Output of a DFT surrogate for known or invented materials:

| Compound | Symmetry | Functional | Predicted energy gap [eV] |
|---|---|---|---|
| tetragonal magnesium cadmium zinc arsenide MgCdZnAs$_{2}$ | P4$_{2}$/nmc, no. 137 | ML-r2SCAN meta-GGA | 0.5 |
| monoclinic Zn$_{2}$Mg$_{2}$PBr$_{5}$ | P2$_{1}$/m, no. 11 | ML-r2SCAN meta-GGA | 2.7 |